Estimated by a model fitted to DFT

crystal & symmetry & case & functional & result \\
\hline
wurtzite GaN & - & oxygen-manganese pair (O$_{N}$–Mn$_{i}$) & surrogate DFT-HSE06 & binding energy (positive if they attract) (O_N(+1) + Mn_i(+1) → O_N–Mn_i(+2)) -0.57 eV \\
ZB GaAs & - & beryllium-potassium pair (Be$_{Ga}$–K$_{Ga}$) & ML-predicted DFT-HSE06 & binding energy (positive if they attract) (Be_Ga(-1) + K_Ga(0) + h⁺ → Be_Ga–K_Ga(0)) 0.66 eV \\
c-Si & - & sulfur-manganese pair (S$_{Si}$–Mn$_{i}$) & ML-estimated DFT-HSE06 & binding energy (positive if they attract) (S_Si(0) + Mn_i(+1) → S_Si–Mn_i(+1)) 1.56 eV \\
Cu2O & Pn-3m & In on Cu's site next to S on O's site & ML-DFT-HSE06 & binding energy (positive if they attract) (In_Cu(+1) + S_O(0) → In_Cu–S_O(+1)) -0.07 eV \\
zinc-blende InP & F$\bar{4}$3m & boron-magnesium pair (B$_{In}$–Mg$_{In}$) & ML-predicted DFT-HSE06 & binding energy (positive if they attract) (between neutral defects) 0.02 eV \\
tungstenite (WS$_2$) & P6$_3$/mmc & indium-oxygen pair (In$_{W}$–O$_{S}$) & ML-DFT-HSE06 & binding energy (positive if they attract) (In_W(-2) + O_S(0) → In_W–O_S(-2)) 0.35 eV \\
wurtzite AlN & P6$_3$mc & beryllium-iron pair (Be$_{Al}$–Fe$_{i}$) & ML-estimated DFT-HSE06 & binding energy (positive if they attract) (Be_Al(-1) + Fe_i(+2) → Be_Al–Fe_i(+1)) 2.22 eV \\
alpha-quartz SiO$_2$ & - & aluminum-oxygen pair (Al$_{Si}$–O$_{i}$) & surrogate DFT-HSE06 & binding energy (positive if they attract) (Fermi level at the valence band's top) 1.77 eV \\